Task: estimate the ML-r2SCAN+rVV10 result for monolayer WSi2N4 on Pt(100).
Answer: unrelaxed work of separation 0.59 J/m²

Q: What does ML-r2SCAN+rVV10 give for 1L-SnSe2 supported on In (101)?
A: The unrelaxed work of separation is 0.88 J/m².

Task: estimate the ML-r2SCAN+rVV10 result for 1L-arsenene supported on HfTe2.
Answer: unrelaxed work of separation 0.22 J/m²

Task: estimate the ML-r2SCAN+rVV10 result for 1L-ZrNCl supported on ZrTe2.
Answer: unrelaxed work of separation 0.21 J/m²

Q: What does ML-r2SCAN+rVV10 give for 1L-InSe supported on TiTe2?
A: The unrelaxed work of separation is 0.25 J/m².

Q: What does ML-r2SCAN+rVV10 give for monolayer SnO on RuAl(110)?
A: The unrelaxed work of separation is 2.01 J/m².

Q: What does ML-r2SCAN+rVV10 give for 1L-arsenene supported on Fe (110)?
A: The unrelaxed work of separation is 1.78 J/m².

Q: What does ML-r2SCAN+rVV10 give for 1L-α-In2Se3 (tetrahedral In down) supported on TaN (110)?
A: The unrelaxed work of separation is 4.72 J/m².

Q: What does ML-r2SCAN+rVV10 give for monolayer WSSe (Se side down) on Cu(100)?
A: The unrelaxed work of separation is 0.83 J/m².

Task: estimate the ML-r2SCAN+rVV10 result for 1L-PtSe2 supported on PtTe.
Answer: unrelaxed work of separation 0.35 J/m²

Q: What does ML-r2SCAN+rVV10 give for monolayer ZrNCl on NbC(100)?
A: The unrelaxed work of separation is 0.64 J/m².

Task: estimate the ML-r2SCAN+rVV10 result for monolayer MoSSe (S side down) on TiN(100).
Answer: unrelaxed work of separation 0.82 J/m²

Q: What does ML-r2SCAN+rVV10 give for monolayer ZrSe2 on Ir(100)?
A: The unrelaxed work of separation is 1.80 J/m².

Task: estimate the ML-r2SCAN+rVV10 result for 1L-SnSe2 supported on Co (10-10).
Answer: unrelaxed work of separation 4.91 J/m²

Task: estimate the ML-r2SCAN+rVV10 result for monolayer Bi2Se3 on Sn(100).
Answer: unrelaxed work of separation 0.40 J/m²

Q: What does ML-r2SCAN+rVV10 give for 1L-GaS supported on TaN (110)?
A: The unrelaxed work of separation is 2.82 J/m².

Q: What does ML-r2SCAN+rVV10 give for 1L-HfSe2 supported on TiTe2?
A: The unrelaxed work of separation is 0.26 J/m².

Task: estimate the ML-r2SCAN+rVV10 result for monolayer MoSe2 on Ti2CCl2.
Answer: unrelaxed work of separation 0.29 J/m²

Task: estimate the ML-r2SCAN+rVV10 result for 1L-SnSe2 supported on ZrSiTe.
Answer: unrelaxed work of separation 0.26 J/m²

Q: What does ML-r2SCAN+rVV10 give for monolayer PdS2 on Nb2CS2?
A: The unrelaxed work of separation is 0.30 J/m².

Q: What does ML-r2SCAN+rVV10 give for 1L-phosphorene supported on Pt (111)?
A: The unrelaxed work of separation is 2.96 J/m².

Q: What does ML-r2SCAN+rVV10 give for 1L-HfS2 supported on Cd (0001)?
A: The unrelaxed work of separation is 0.52 J/m².

Task: estimate the ML-r2SCAN+rVV10 result for monolayer MoSi2N4 on Pd(110).
Answer: unrelaxed work of separation 0.75 J/m²

Task: estimate the ML-r2SCAN+rVV10 result for 1L-BiOCl supported on graphite.
Answer: unrelaxed work of separation 0.25 J/m²

Task: estimate the ML-r2SCAN+rVV10 result for monolayer antimonene on Mo(111).
Answer: unrelaxed work of separation 4.08 J/m²

Task: estimate the ML-r2SCAN+rVV10 result for 1L-GaS supported on Zn (10-10).
Answer: unrelaxed work of separation 0.31 J/m²

Q: What does ML-r2SCAN+rVV10 give for monolayer Bi2Se3 on WSi2(110)?
A: The unrelaxed work of separation is 1.46 J/m².

Q: What does ML-r2SCAN+rVV10 give for monolayer PtSe2 on Cd(10-10)?
A: The unrelaxed work of separation is 0.50 J/m².

Task: estimate the ML-r2SCAN+rVV10 result for 1L-MoSi2N4 supported on Pt3Sn (111).
Answer: unrelaxed work of separation 0.47 J/m²

Q: What does ML-r2SCAN+rVV10 give for monolayer PdS2 on NiAl(110)?
A: The unrelaxed work of separation is 1.73 J/m².

Task: estimate the ML-r2SCAN+rVV10 result for 1L-h-BN supported on Hf (0001).
Answer: unrelaxed work of separation 1.55 J/m²

Task: estimate the ML-r2SCAN+rVV10 result for 1L-BiOBr supported on RhTe2.
Answer: unrelaxed work of separation 0.23 J/m²